Crystal; Symmetry; Case; Functional; Remark; Result
MgIn2SiAs4; I-42m; -; ML-r2SCANh; -; static dielectric constant 12.1
BaY2O4; Cmcm; Ce on Y's site; an ML model of the study of a defect (r2SCAN, against HSE06's band edges); further charges may be stable; defect's formation energy in mid-gap, under the growth that favours it -0.85 eV
Sb2O; R-3m; -; ML-DFT-r2SCAN; -; bulk modulus 27.3 GPa
MgTiZn2; Fm-3m; -; ML-DFT-r2SCAN; -; plasma frequency 3.93 eV